Estimates for ideal, clean interfaces

V3B4(110) on top of Ag(111) by estimated r2SCAN+rVV10 => work of separation 2.43 J/m²
Mo(110) on top of Ti5Al2C3(0001) by estimated r2SCAN+rVV10 => work of separation 4.91 J/m²
In(101) coating on Al-terminated Ti2AlC(0001) by estimated r2SCAN+rVV10 (remark: this method has passed no lab check, and failed one on pairs that react) => work of separation 1.41 J/m²
cubic BN(110) on top of BaS3(101) by estimated r2SCAN+rVV10 => work of separation 0.59 J/m²